Estimated by a model fitted to DFT

estimated r2SCAN+rVV10 gives barium stannate (100) [Pm$\bar{3}$m] covered by hafnium disilicide (010) [Cmcm] (remark: this method failed a lab check: work of separation) a work per unit area to separate the interface into two free surfaces of 2.67 J m-2.
estimated r2SCAN+rVV10 predicts that SrN$_2$O$_6$(111) [Pa$\bar{3}$] covered by titanium diselenide (0001) [P$\bar{3}$m1] (remark: this method failed a lab check: work of separation) has a work per unit area to separate the interface into two free surfaces of 0.16 J m-2.
estimated r2SCAN+rVV10 gives barium iodide (101) [Pnma] covered by gold(110) [Fm$\bar{3}$m] (remark: this method failed a lab check: work of separation) a work per unit area to separate the interface into two free surfaces of 0.71 J m-2.
estimated r2SCAN+rVV10 gives Ba$_2$ZrS$_4$(001) [I4/mmm] covered by cadmium diphosphide (010) [Pna2$_1$] a work per unit area to separate the interface into two free surfaces of 0.72 J m-2.
estimated r2SCAN+rVV10 gives P-62m Pt2Ge(10-10) on Pmmn RuB2(001) a work per unit area to separate the interface into two free surfaces of 3.62 J m-2.
estimated r2SCAN+rVV10 gives barium orthotitanate (010) [P2$_1$/c] covered by titanium diselenide (0001) [P$\bar{3}$m1] (remark: this method failed a lab check: work of separation) a work per unit area to separate the interface into two free surfaces of 0.45 J m-2.
estimated r2SCAN+rVV10 predicts that scandium monoselenide (100) [Fm$\bar{3}$m] covered by zirconium carbide (100) [Fm$\bar{3}$m] has a work per unit area to separate the interface into two free surfaces of 1.2 J m-2.
estimated r2SCAN+rVV10 predicts that P63mc MoN(10-11) on P63/mmc AgCoO2(0001) (remark: this method failed a lab check: work of separation) has a work per unit area to separate the interface into two free surfaces of 1.94 J m-2.
estimated r2SCAN+rVV10 predicts that YCuO$_2$(11$\bar{2}$0) [P6$_3$/mmc] covered by magnesium chloride (0001) [P$\bar{3}$m1] has a work per unit area to separate the interface into two free surfaces of 0.35 J m-2.
estimated r2SCAN+rVV10 predicts that cobalt(10$\bar{1}$0) [P6$_3$/mmc] covered by Y$_5$Ge$_3$(0001) [P6$_3$/mcm] has a work per unit area to separate the interface into two free surfaces of 2.94 J m-2.
estimated r2SCAN+rVV10 gives thallium indium diselenide (211) [I4/mcm] covered by nickel antimonide (10$\bar{1}$0) [P6$_3$/mmc] (remark: this method failed a lab check: work of separation) a work per unit area to separate the interface into two free surfaces of 0.6 J m-2.
estimated r2SCAN+rVV10 predicts that Pm-3m HfRu(111) on Pnma Pt3Ge2(100) has a work per unit area to separate the interface into two free surfaces of 4.28 J m-2.
estimated r2SCAN+rVV10 predicts that Li$_2$CeP$_2$(0001) [P$\bar{3}$m1] covered by Cu$_2$CdGeTe$_4$(110) [I$\bar{4}$2m] has a work per unit area to separate the interface into two free surfaces of 0.62 J m-2.
estimated r2SCAN+rVV10 predicts that yttrium phosphate (110) [I4$_1$/amd] covered by chromium monoboride (021) [Cmcm] (remark: this method failed a lab check: work of separation) has a work per unit area to separate the interface into two free surfaces of 1.53 J m-2.
estimated r2SCAN+rVV10 predicts that Fm-3m Co(110) on P-3m1 Ta2C(0001) has a work per unit area to separate the interface into two free surfaces of 4.88 J m-2.
estimated r2SCAN+rVV10 predicts that scandium nitride (100) [Fm$\bar{3}$m] covered by niobium tetratelluride (100) [P4/mcc] (remark: this method failed a lab check: work of separation) has a work per unit area to separate the interface into two free surfaces of 0.51 J m-2.